Neural-network predictions for known or invented materials (not calculations).

Calculations on ML HfS$_{2}$ on an Au(111) electrode with ML-r²SCAN+rVV10 with HSE06 band edges (remark: this method failed a lab check) yield an E$_{c}$ − E$_{F}$ at the interface of 0.31 eV.
With ML-r²SCAN+rVV10 with HSE06 band edges, we obtain for monolayer BiOI on NiSi2(111) (remark: this method failed a lab check) an E$_{c}$ − E$_{F}$ at the interface of -0.25 eV.
With ML-r²SCAN+rVV10 with HSE06 band edges, we obtain for ML SnS on a Mg(0001) electrode (remark: this method failed a lab check) an E$_{c}$ − E$_{F}$ at the interface of 0.65 eV.
Calculations on monolayer ZrNCl on Ru(0001) with ML-r²SCAN+rVV10 with HSE06 band edges (remark: this method failed a lab check) yield an E$_{c}$ − E$_{F}$ at the interface of 0.10 eV.
With ML-r²SCAN+rVV10 with HSE06 band edges, we obtain for ML BiOBr on a PtTe electrode (remark: this method failed a lab check) an E$_{c}$ − E$_{F}$ at the interface of -0.04 eV.
With ML-r²SCAN+rVV10 with HSE06 band edges, we obtain for ML SnSe on an Ag(110) electrode (remark: this method failed a lab check) an E$_{c}$ − E$_{F}$ at the interface of 0.58 eV.
Calculations on ML PtSe$_{2}$ on an Au(110) electrode with ML-r²SCAN+rVV10 with HSE06 band edges (remark: this method failed a lab check) yield an E$_{c}$ − E$_{F}$ at the interface of 0.79 eV.
Calculations on ML PdSe$_{2}$ on a Pb(110) electrode with ML-r²SCAN+rVV10 with HSE06 band edges (remark: this method failed a lab check) yield an E$_{c}$ − E$_{F}$ at the interface of 0.66 eV.